# Learned estimates of DFT results for known or invented materials (not simulated directly)

* Zn2TiON2 in No. 36, Cl_O, in the growth limit that most favours this defect: ML-r²SCAN with HSE06 band edges (remark: further charges may be stable) formation energy with Fermi level at valence band top (charge +1) -0.76 eV
* CrPS in No. 198, v_P, in the growth limit that most favours this defect: ML-r²SCAN+rVV10 with HSE06 band edges (remark: further charges may be stable) formation energy with Fermi level at valence band top (charge +1) 1.36 eV
* CaAl2Te4 in P4/nbm, Ge on Al's site, in the growth that favours it most: ML-r²SCAN+rVV10 with HSE06 band edges (remark: further charges may be stable) formation energy with Fermi level at valence band top (charge +1) -0.43 eV
* K2CdZrO4 in No. 10, H_i, in the growth limit that most favours this defect: ML-r²SCAN with HSE06 band edges (remark: further charges may be stable) formation energy with Fermi level at valence band top (charge +1) -1.41 eV
* Zn2HfO4 in No. 62, O_i, in the growth limit that most favours this defect: ML-r²SCAN with HSE06 band edges (remark: further charges may be stable) formation energy with Fermi level at valence band top (charge +1) 1.72 eV
* ordered CdSn0.5Ge0.5P2 in #82, Dy at the Sn position, at the defect's most favorable μ limit: ML-r²SCAN with HSE06 band edges (remark: further charges may be stable) formation energy with Fermi level at valence band top (charge +1) 2.85 eV
* SrNb2O6 in P21/c, V on Nb's site, in the growth that favours it most: ML-r²SCAN with HSE06 band edges (remark: further charges may be stable) formation energy with Fermi level at valence band top (charge +1) -0.73 eV
* MgCuP in No. 62, H_i, in the growth limit that most favours this defect: ML-r²SCAN with HSE06 band edges (remark: further charges may be stable) formation energy with Fermi level at valence band top (charge +1) 1.80 eV
* Y2W3O12 in No. 60, H_i, in the growth limit that most favours this defect: ML-r²SCAN with HSE06 band edges (remark: further charges may be stable) formation energy with Fermi level at valence band top (charge +1) -2.17 eV
* MnP4 in No. 2, Si_P, in the growth limit that most favours this defect: ML-r²SCAN with HSE06 band edges (remark: further charges may be stable) formation energy with Fermi level at valence band top (charge +1) 1.04 eV
* Ba2HfO4 in No. 139, F_O, in the growth limit that most favours this defect: ML-r²SCAN with HSE06 band edges (remark: further charges may be stable) formation energy with Fermi level at valence band top (charge +1) -3.58 eV
* HgCd2Te3 in Cmc21, Li on Cd's site, in the growth that favours it most: ML-r²SCAN+rVV10 with HSE06 band edges (remark: further charges may be stable) formation energy with Fermi level at valence band top (charge +1) 1.19 eV
* HoCd2AsBr5 in No. 14, v_Br, in the growth limit that most favours this defect: ML-r²SCAN+rVV10 with HSE06 band edges (remark: further charges may be stable) formation energy with Fermi level at valence band top (charge +1) 0.26 eV
* Cu4SiP8 in I41/a, Se on P's site, in the growth that favours it most: ML-r²SCAN with HSE06 band edges (remark: further charges may be stable) formation energy with Fermi level at valence band top (charge +1) 0.12 eV
* CdBeS2 in No. 33, N_S, in the growth limit that most favours this defect: ML-r²SCAN with HSE06 band edges (remark: further charges may be stable) formation energy with Fermi level at valence band top (charge +1) 2.71 eV
* Cu2MgSiSeS3 in No. 8, H_i, in the growth limit that most favours this defect: ML-r²SCAN with HSE06 band edges (remark: further charges may be stable) formation energy with Fermi level at valence band top (charge +1) 0.90 eV
* Sr2SnO4 in No. 139, H_i, in the growth limit that most favours this defect: ML-r²SCAN with HSE06 band edges (remark: further charges may be stable) formation energy with Fermi level at valence band top (charge +1) -1.70 eV
* CdAlSbSe in No. 160, Fe_Cd, in the growth limit that most favours this defect: ML-r²SCAN+rVV10 with HSE06 band edges (remark: further charges may be stable) formation energy with Fermi level at valence band top (charge +1) 1.06 eV
* AgCd2InS4 in I-42m, Mg on In's site, in the growth that favours it most: ML-r²SCAN+rVV10 with HSE06 band edges (remark: further charges may be stable) formation energy with Fermi level at valence band top (charge +1) 1.65 eV
* AgMg2YSe4 in No. 121, H_i, in the growth limit that most favours this defect: ML-r²SCAN+rVV10 with HSE06 band edges (remark: further charges may be stable) formation energy with Fermi level at valence band top (charge +1) 0.37 eV
* Mg4PoSe3 in P-6m2, interstitial H, in the growth that favours it most: ML-r²SCAN+rVV10 with HSE06 band edges (remark: further charges may be stable) formation energy with Fermi level at valence band top (charge +1) 1.56 eV
* ordered SnTe0.5Se0.5 in No. 160, F_Se, in the growth limit that most favours this defect: ML-r²SCAN+rVV10 with HSE06 band edges (remark: further charges may be stable) formation energy with Fermi level at valence band top (charge +1) 1.14 eV
* Y2Se3 in No. 70, Zr_Y, in the growth limit that most favours this defect: ML-r²SCAN with HSE06 band edges (remark: further charges may be stable) formation energy with Fermi level at valence band top (charge +1) -1.40 eV
* WS2 in P63/mmc, Cl on S's site, in the growth that favours it most: ML-r²SCAN+rVV10 with HSE06 band edges (remark: further charges may be stable) formation energy with Fermi level at valence band top (charge +1) 0.61 eV